# Learned estimates of DFT results (not first-principles results)

compound, symmetry, system, method, remark, result
melt-quenched amorphous (Hf0.73Ti0.16Zr0.11)O2, -, -, ML-r2SCAN with HSE06's shift, a learned potential made the glass; this method failed a lab check, estimated Tauc gap 4.37 eV
orthorhombic Ag1 Zn4(010) surface, "Cmcm, #63", -, ML-r2SCAN meta-GGA, -, surface energy 0.82 J/m2
tetragonal Hf1 Rh2 Si2(001) surface, "I4/mmm, #139", -, ML-r2SCAN meta-GGA, -, work function 3.57 eV
orthorhombic Bi2 Cd5 Te4, "C2221, #20", -, ML-r2SCAN+rVV10, -, formation energy -0.27 eV/atom
Te2SeO7, Pmn21, (111) surface, ML-r2SCAN+rVV10, -, ionization energy 7.48 eV
"crystalline MoAlC2 on top of a-HfO2, with 7 interfacial O atoms per nm²", -, -, ML-r2SCAN meta-GGA, a learned potential made the glass, unrelaxed work of separation 3.16 J/m²
monoclinic Ba1 Cs8 Ga4 La1 Mg2 Pt1, "Pm, #6", -, ML-r2SCAN meta-GGA, -, estimated band gap 0.00 eV
Hf2N2S (01-11)/As2Te3 (100), -, -, ML-r2SCAN+rVV10, this method failed a lab check, work of separation 0.36 J/m²